AlNiRh<sub>2</sub> [P4/mmm] / ML-r²SCAN / daylight transmittance of a 10 nm film 17.7 %
Ba3Zn2Bi4 [C2/m] / ML-r²SCAN+rVV10 / daylight transmittance of a 10 nm film 25.3 %
MoAlGaGe [Pmmm] / ML-r²SCAN / daylight transmittance of a 10 nm film 22.5 %
CTi<sub>6</sub>Zn<sub>5</sub> [Cmmm] / ML-r²SCAN / daylight transmittance of a 10 nm film 22.6 %
Mo4Co3Ga2 [C2/m] / ML-r²SCAN / daylight transmittance of a 10 nm film 12.9 %
WZn<sub>3</sub>Zr<sub>4</sub> [P4/mmm] / ML-r²SCAN / daylight transmittance of a 10 nm film 20.7 %
Cr<sub>5</sub>Fe<sub>8</sub>Ga<sub>3</sub> [Pm-3m] / ML-r²SCAN / daylight transmittance of a 10 nm film 17.1 %
AlZn<sub>6</sub> [Fm-3m] / ML-r²SCAN / daylight transmittance of a 10 nm film 12.3 %
AgMg<sub>2</sub>S<sub>2</sub>Sc<sub>5</sub> [P4/mbm] / ML-r²SCAN / daylight transmittance of a 10 nm film 36.3 %
ScTaCuP2 [I-4m2] / ML-r²SCAN / daylight transmittance of a 10 nm film 28.3 %
Ag<sub>6</sub>O<sub>8</sub>SeSi [I4<sub>1</sub>/amd] / ML-r²SCAN / daylight transmittance of a 10 nm film 75.5 %
Al<sub>5</sub>Cu [Pmmm] / ML-r²SCAN / daylight transmittance of a 10 nm film 8.8 %
Fe<sub>2</sub>OsSi<sub>9</sub>Th<sub>3</sub> [Cmmm] / ML-r²SCAN / daylight transmittance of a 10 nm film 19.7 %
Co<sub>2</sub>Ga<sub>2</sub>Th<sub>7</sub> [Cmmm] / ML-r²SCAN / daylight transmittance of a 10 nm film 17.5 %
O<sub>6</sub>Sr<sub>3</sub>Ti<sub>2</sub> [I4/mmm] / ML-r²SCAN+U / daylight transmittance of a 10 nm film 92 %
CaMg<sub>2</sub>Si<sub>2</sub>Sr [P-3m1] / ML-r²SCAN / daylight transmittance of a 10 nm film 19.9 %